A fitted model's guesses for materials that may not exist (not simulated directly):

[ML-HSE06 hybrid DFT] Ga3Ba3Ge2SbO14 (P321, no. 150), Se_{Sb} defect (remark: further charges may be stable): (0/1-) defect level above the top of the valence band = 3.1 eV
[ML-r2SCAN+rVV10 with HSE06 band edges] GeS2 (P21/c), S on Ge's site (remark: further charges may be stable): (0/1-) defect level above the top of the valence band = 2.3 eV
[ML-HSE06 hybrid DFT] AgYBaSe3 (Cmcm, no. 63), Ca_{Y} defect (remark: further charges may be stable): (0/1-) defect level above the top of the valence band = 0.0 eV
[ML-HSE06 hybrid DFT] BeAs2 (C2/c, no. 15), C_{As} defect (remark: further charges may be stable): (0/1-) defect level above the top of the valence band = 0.0 eV
[ML-r2SCAN with HSE06 band edges] Sm2Hf2O7 pyrochlore, Mg on Sm's site (remark: further charges may be stable; 4f levels left out): (0/1-) defect level above the top of the valence band = 0.8 eV
[ML-r2SCAN+rVV10 with HSE06 band edges] CuP10 (P-1, no. 2), C_{P} defect (remark: further charges may be stable): (0/1-) defect level above the top of the valence band = 0.5 eV
[ML-HSE06 hybrid DFT] VBiCa2O6 (Cmc2_1, no. 36), Ge_{Bi} defect (remark: further charges may be stable): (0/1-) defect level above the top of the valence band = 2.4 eV
[ML-DD-RSH-CAM] Pt2Ba5O9 (P321, no. 150), N_{O} defect (remark: further charges may be stable): (0/1-) defect level above the top of the valence band = 2.6 eV
[ML-HSE06 hybrid DFT] HfSiO4 (I4_1/amd, no. 141), vanadium substitutional on hafnium (remark: further charges may be stable): (0/1-) defect level above the top of the valence band = 2.6 eV
[ML-r2SCAN+rVV10 with HSE06 band edges] CsZn5GaS7 (Pmn21), Zn on S's site (remark: further charges may be stable): (0/1-) defect level above the top of the valence band = 2.6 eV
[ML-r2SCAN with HSE06 band edges] Bi4Au3Y3 (I-43d, no. 220), Au_{Y} defect (remark: further charges may be stable): (0/1-) defect level above the top of the valence band = 0.0 eV
[ML-HSE06 hybrid DFT] Zn2HgSe3 (Cc, no. 9), V_{Zn} defect (remark: further charges may be stable): (0/1-) defect level above the top of the valence band = 0.4 eV